formula	symmetry	system	method	remark	result
AgGaS2	I-42d	Ga vacancy	ML-r2SCAN with HSE06 band edges	further charges may be stable	transition level above valence band (0/-1) 0.90 eV
HfZr2SnC2O11	R3m	(11-20)-oriented surface	ML-RPBE	-	adsorption energy of CO by RPBE -0.40 eV
ordered Sn0.2Ge0.8Te	R3m	-	ML-r2SCAN+rVV10	-	hole mass 0.158 m_e
Sr4Ca3F14	P-62m	-	ML-r²SCAN	-	bulk modulus 81 GPa
glassy Se64Te18Sb14Ge4	-	-	ML-HSE06	a learned potential made the glass	predicted gap without tail states 1.53 eV
Ba15Cu8SnO24	C2	-	ML-r2SCAN+U	-	mean electron effective mass 3.4 electron masses
Na2ZnSiI3S	P-1	(01-1)-oriented surface	ML-RPBE	-	adsorption energy of H by RPBE 0.98 eV
cubic tantalum nitride (100) contact to rhombohedral Sb2TeSe2(0001)	-	-	ML-r2SCAN+rVV10 with HSE06 band edges	this method failed a lab check	electron barrier -0.37 eV
a-N2Hf2O7 gate dielectric on 4H-SiC	-	-	ML-r2SCAN with hybrid band edges	a learned potential made the glass; this method failed a lab check	electron barrier 0.55 eV
Zr3Mo	I-43m	-	ML-r²SCAN	without LO-TO splitting	highest zone-center phonon frequency 202 cm⁻¹
trigonal Sb2Te(0001) contact to cubic aluminum arsenide (100)	-	-	ML-r2SCAN+rVV10 with HSE06 band edges	this method failed a lab check	electron barrier 1.18 eV
cadmium metaarsenate	P-31m	-	ML-r2SCAN+rVV10	-	shear modulus 70 GPa
Mg4ZnSe5	R3m	(11-20) surface, from the bulk band edges	ML-HSE06	-	ionization potential 6.59 eV
CsLiZnPo2	I-4m2	(001)-oriented surface	ML-r2SCAN+rVV10	-	surface energy 0.32 J/m²
a-Zr0.8V0.2O2.1 gate dielectric on gallium nitride	-	-	ML-r2SCAN with hybrid band edges	a learned potential made the glass; this method failed a lab check	electron barrier 0.92 eV
AuP	P-6m2	P/Au site exchange, charge: 0	ML-r²SCAN	-	energy to exchange two nearby atoms 1.91 eV
Mg3Be2In2S8	R3m	-	ML-r²SCAN	-	hole mass 1.45 m_e
β-Ga2O3(010) contacted by NbSn2	-	-	ML-r2SCAN with HSE06 band edges	this method failed a lab check	electron barrier 0.47 eV
ordered BaTe0.25Se0.75	P2_1/c	-	ML-HSE06	-	electronic permittivity 4.86
2L-Ge3RuSe8	-	-	ML-r2SCAN+rVV10	this method failed a lab check	work of separation 0.298 J/m²
PdIn2Se4	R-3m	(01-12) surface	ML-r2SCAN+rVV10	-	surface energy 0.43 J/m²
MgSe/In0.625Ga0.375As on InAs0.75P0.25(001)	-	-	ML-HSE06+SOC	this method failed a lab check	hole barrier from the first layer into the second -1.75 eV
Y2Os3Nb	R-3m	(01-12)-oriented surface	ML-r²SCAN	-	surface energy 2.16 J/m²
Ga2TaO3	Pm	O migration by the vacancy mechanism, path: the easiest	ML-r2SCAN on a learned potential's paths	-	migration barrier 1.22 eV